Compound	Space group	System	Method	Remark	Result
AuMn10Cu7	Amm2, orthorhombic	-	ML-r²SCAN	-	Young's modulus E 132 GPa
vanthoffite Na6Fe(SO4)4	-	-	ML-r²SCAN shifted to the HSE06 gap	-	Abbe coefficient 72
Y6AlZn2Si3Hg3	Cmm2, orthorhombic	-	ML-r²SCAN	probably metallic, and in good metals electrons carry most of the heat	κph,min 0.68 W/(m K)
Sr3Co3Au	C2/m	-	ML-r²SCAN	-	Fermi-surface rms average of vF 3.0 ×10⁵ m/s
Y4SnSb2Se	P2/m, monoclinic	-	ML-r²SCAN+rVV10	-	Debye temp. 282 K
Cu2InAlS4	I-4	-	ML-r²SCAN	-	valence-band density-of-states effective mass 2.6 mₑ
boron trisulfide (B2S3)	Im-3m, cubic	-	ML-r²SCAN	-	volumetric mass density 1.9 g/cc
NaAuSe3S	P2_1/m, monoclinic	-	ML-r²SCAN	-	cohesive energy of the solid 2.9 eV/atom
LiBaLa2(CO3)4F	P6_3/mmc, hexagonal	-	ML-r²SCAN+U and HSE06	-	refractive index 1.7
V2Al5P	Pbam, orthorhombic	-	ML-r²SCAN	-	minimum plasma frequency 2.5 eV
Ag2LaAsS4	I-4, tetragonal	T/K = 300	ML-r²SCAN	-	κ-weighted median phonon speed 1.5 km/s
Ti2Zn3Mo4	P-3m1, trigonal	-	ML-r²SCAN	-	Fermi-surface rms average of vF 3.1 ×10⁵ m/s